Predictions of a model fitted to DFT (not calculations):

## β-Ga0.5Al1.5O3/β-Ga2O3 interface on β-Ga2O3(001)
an ML model of a dielectric-dependent hybrid with spin–orbit coupling results
remark: this method failed a lab check
valence band offset (β-Al1.5Ga0.5O3 relative to β-Ga2O3): -0.26 eV

## PbSnO3/AgNbO3 interface on Ba0.5Pb0.5SnO3(001)
an ML model of a dielectric-dependent hybrid with spin–orbit coupling results
remark: this method failed a lab check
valence band offset (PbSnO3 relative to AgNbO3): -0.25 eV

## β-AlGa0.75In0.25O3/β-Al1.5In0.25Ga0.25O3 interface on β-Lu2O3(−201)
an ML model of a dielectric-dependent hybrid with spin–orbit coupling results
remark: this method failed a lab check
valence band offset (β-AlIn0.25Ga0.75O3 relative to β-Al1.5In0.25Ga0.25O3): 0.17 eV

## Ba0.5Pb0.5TiO3/SrTiO3 on SrTiO3(001)
an ML model of a dielectric-dependent hybrid with spin–orbit coupling results
remark: this method failed a lab check
valence band offset (Ba0.5Pb0.5TiO3 relative to SrTiO3): 0.79 eV

## La0.5Y0.5Al0.5In0.5O3/K0.5Ag0.5Nb0.75Sb0.25O3 interface on KTaO3(001)
an ML model of a dielectric-dependent hybrid with spin–orbit coupling results
remark: this method failed a lab check
valence band offset (La0.5Y0.5Al0.5In0.5O3 relative to K0.5Ag0.5Nb0.75Sb0.25O3): -0.34 eV

## β-Ga1.75Al0.25O3/β-Ga2O3 interface on β-In0.25Ga1.75O3(010)
an ML model of a dielectric-dependent hybrid with spin–orbit coupling results
remark: this method failed a lab check
valence band offset (β-Al0.25Ga1.75O3 relative to β-Ga2O3): 0.03 eV

## β-Al1.25In0.5Ga0.25O3/β-AlGa0.5In0.5O3 interface on β-Al1.5In0.5O3(−201)
an ML model of a dielectric-dependent hybrid with spin–orbit coupling results
remark: this method failed a lab check
valence band offset (β-Al1.25In0.5Ga0.25O3 relative to β-AlIn0.5Ga0.5O3): -0.14 eV

## β-AlGaO3/β-Al0.25In0.25Ga1.5O3 interface on β-AlGaO3(010)
an ML model of a dielectric-dependent hybrid with spin–orbit coupling results
remark: this method failed a lab check
valence band offset (β-AlGaO3 relative to β-Al0.25In0.25Ga1.5O3): -0.07 eV